Task: estimate the ML-r²SCAN+rVV10 result for In2Se5 (space group C2/m).
Answer: electron effective mass 0.245 m₀